Surrogate-model predictions

crystal & theory & remark & work of interfacial separation [J m⁻²] \\
\hline
zinc silicon nitride (120) covered by yttrium diboride (10$\bar{1}$1) & ML-r2SCAN+rVV10 & this method failed a lab check: work of separation & 2.6 \\
magnesium stannide (111) covered by Co$_{2}$MnSn(111) & ML-r2SCAN+rVV10 & this method failed a lab check: work of separation & 2.3 \\
P63/mmc Mg(10-10) on P-31m Ta2N(0001) & ML-r2SCAN+rVV10 & - & 3.2 \\
PtAl(100) covered by hafnium(10$\bar{1}$0) & ML-r2SCAN+rVV10 & - & 3.6 \\
Pm-3m BaNbO3(100) on P4/mmm FePt(100) & ML-r2SCAN+rVV10 & - & 2.8 \\
cesium(110) covered by strontium(10$\bar{1}$1) & ML-r2SCAN+rVV10 & - & 0.3 \\
beryllium telluride (110) covered by holmium monosulfide (100) & ML-r2SCAN+rVV10 & this method failed a lab check: work of separation & 0.7 \\
TaRu(110) covered by dicobalt silicide (001) & ML-r2SCAN+rVV10 & - & 4.6 \\